{"formula": "nickel (111)/titanium monoboride (210)", "xc": "ML-r²SCAN+rVV10", "remark": "this method failed a lab check", "W_sep [J/m^2]": 4.61}
{"formula": "GdTiAlO5", "sg": "P-1", "xc": "ML-r²SCAN+U", "effective mass of electrons [mₑ]": 3.9}